Estimates from a network trained on simulations for known or invented materials (not simulated directly).

RbSn4S8 (C2/m) was studied in ML-hybrid DFT (HSE06), where its predicted band gap Eg equals 0.0 eV. La8IrAg2 (Cmcm) was studied in ML-DFT (r2SCAN), where its predicted band gap Eg equals 0.0 eV. Within ML-DFT (r2SCAN), amorphous Fe51Ir23Zr13Cr13 (remark: a learned potential made the glass) is found to have a mass density ρm of 10.4 g/cc. Within ML-r2SCAN+rVV10, a CoSi2(110) contact to 1L MoS2 is found to have a Wad (unrelaxed) of 0.7 J/m2. Within an ML model of a learned potential, amorphous Sb46Sc40Ti14 oxide is found to have a ρ_mass of 4.3 g/cc. Within ML-DFT (r2SCAN), Ca2Cu2HgS4 (Aem2) is found to have a hole effective mass of 1.2 m_e. the Sc2S3/GaN interface was studied in ML-r2SCAN with hybrid band edges (remark: a learned potential made the glass; this method failed a lab check), where its conduction-edge offset (Sc2S3 relative to GaN) equals 1.0 eV. Nb3Pt on 3C-SiC(001) was studied in ML-DFT (r2SCAN), where its interface energy equals 1.9 J/m2. Within ML-DFT (r2SCAN), As4S4 (P2_1/c) is found to have an ε_elec from r2SCAN of 6.2. RhPdPt2 (R-3m) was studied in ML-DFT (r2SCAN), where its modulus of elasticity in shear equals 87 GPa. F on Se's site in MoSeS (R3m) was studied in ML-hybrid DFT (HSE06) (remark: further charges may be stable), where its (0/+1) CTL above the VBM equals 0.6 eV. Within ML-r2SCAN+rVV10, B-terminated aluminium diboride-type MgB2(0001) with a Li(110) overlayer (remark: this method failed a lab check) is found to have a work of separation of 3.9 J/m2. Fr3(B12H12)Cl (R-3m) was studied in ML-DFT (r2SCAN), where its hole effective mass equals 2.9 m_e. Within ML-r2SCAN with hybrid band edges, the Zr0.8Hf0.2O1.45N0.36/1L MoTe2 interface (remark: a learned potential made the glass; this method failed a lab check) is found to have a conduction-edge offset (Zr0.8Hf0.2O1.45N0.36 relative to MoTe2) of 1.2 eV. the Al2Th2CN3 (01-12) surface (R-3m) was studied in ML-DFT (r2SCAN), where its surface energy σ equals 1.1 J/m2. the Pr3TaO7 (021) surface (Cmcm) (from the bulk band edges) was studied in ML-hybrid DFT (HSE06) (remark: 4f levels left out), where its valence band maximum below the vacuum level equals 6.9 eV. La2CoPdCa (P4/mmm) was studied in ML-DFT (r2SCAN), where its plasma frequency equals 3.2 eV. Mn3Fe2Si3 (P6_3/mcm) was studied in ML-r2SCAN, quasi-harmonic to first order, where its r2SCAN-calculated average linear thermal expansivity at room temperature equals 11 10⁻⁶/K. Within ML-DFT (r2SCAN), melt-quenched amorphous LaSiON (23.9 at.% La, 17.3 at.% Si, 35.3 at.% O and 23.5 at.% N) (remark: a learned potential made the glass) is found to have a formation energy of -2.6 eV/atom. Sc2Ti2In3Ga4As3Pt2 (P3m1) was studied in ML-DFT (r2SCAN), where its modulus of elasticity in shear equals 46 GPa. Within ML-DFT (r2SCAN), a dilute Co solute in W (Im-3m) is found to have an enthalpy of dissolution of the solute from its elemental form of 1.2 eV. Within ML-r2SCAN+rVV10, melt-quenched amorphous SiBON (36.8 at.% Si, 1.9 at.% B, 30.6 at.% O and 30.6 at.% N) (remark: a learned potential made the glass) is found to have a formation energy of -1.9 eV/atom. Within ML-r2SCAN+rVV10 with HSE06 band edges, tetragonal Ba2ZnN2(001) contacted by α-Pt2Si(100) (remark: this method failed a lab check) is found to have an n-type Schottky barrier of 1.0 eV. Ni4InSi (Pnma) was studied in ML-DFT (PBEsol), where its formation energy from the elements equals -0.3 eV/atom.